Surrogate-model predictions

Sn hopping between interstitial positions in orthorhombic disilicon dinitride oxide (neutral) was studied in ML-predicted HSE06 hybrid DFT, where its migration barrier equals 0.8 eV.
Within surrogate HSE06 hybrid DFT, a W atom occupying a Hf lattice site paired with a Ti atom occupying a Hf lattice site (W_Hf–Ti_Hf) in ferroelectric orthorhombic hafnium oxide is found to have an association energy (Ti_Hf²⁻ + W_Hf⁴⁻ → (Ti_Hf-W_Hf)⁶⁻, energy cost of separating the pair) of -0.86 eV.
Within surrogate HSE06 hybrid DFT, an O interstitial paired with a Li interstitial (Oᵢ–Liᵢ) in carbon (Fd3̄m, cubic) is found to have an association energy (neutral pair from neutral constituents, energy cost of separating the pair) of 2.19 eV.
Ba on Ca's site next to interstitial C in CaF2 (Fm-3m) was studied in surrogate HSE06 hybrid DFT (remark: shallow levels aren't counted), where its ε(0/1-) − E_v equals 6.21 eV.
Within ML-HSE06 hybrid DFT, a W atom occupying a Zr lattice site paired with a Mg atom occupying a Zr lattice site (W_Zr–Mg_Zr) in monoclinic zirconia is found to have an association energy (Mg_Zr²⁻ + W_Zr²⁺ → (Mg_Zr-W_Zr)⁰, energy cost of separating the pair) of 1.09 eV.
Within surrogate HSE06 hybrid DFT, C on Ga's site next to Si on Ga's site in CuAu-I ordered InGaAs2 (P-4m2) (an ordered alloy) is found to have an association energy (C_Ga¹⁺ + Si_Ga¹⁺ → (C_Ga-Si_Ga)²⁺, energy cost of separating the pair) of -0.24 eV.
Within ML-HSE06 hybrid DFT, a Zr atom occupying an Y lattice site paired with an As atom occupying an Y lattice site (Zr_Y–As_Y) in C-type yttrium oxide is found to have an association energy (As_Y²⁻ + Zr_Y¹⁻ → (As_Y-Zr_Y)³⁻, energy cost of separating the pair) of 1.1 eV.
A vacancy on the Ga sublattice paired with a B atom occupying a Ga lattice site (V_Ga–B_Ga) in monoclinic gallium oxide was studied in ML-predicted HSE06 hybrid DFT (remark: shallow levels aren't counted), where its ε(2-/3-) − E_v equals 2.21 eV.
A vacancy on the Al sublattice paired with a Cl atom occupying a N lattice site (V_Al–Cl_N) in wurtzite aluminum nitride (P6₃mc, hexagonal) was studied in ML-predicted HSE06 hybrid DFT, where its association energy (neutral pair from neutral constituents, energy cost of separating the pair) equals 9.5 eV.
Within ML-estimated HSE06 hybrid DFT, a H interstitial paired with a Zr atom occupying a Si lattice site (Hᵢ–Zr_Si) in 4H-silicon carbide (P6₃mc, hexagonal) is found to have an association energy (Fermi energy at mid-gap, energy cost of separating the pair) of 0.92 eV.
Na on Ge's site next to a vacancy of Ge in zinc-blende SiGe (F-43m) (an ordered alloy) was studied in ML-predicted HSE06 hybrid DFT, where its association energy (Na_Ge⁰ + V_Ge⁰ → (Na_Ge-V_Ge)⁰, energy cost of separating the pair) equals 1.88 eV.
Within surrogate HSE06 hybrid DFT, a vanadium interstitial paired with a substitutional Be impurity in silicon-I (remark: shallow levels aren't counted) is found to have an ε(1+/0) − E_v of 0.15 eV.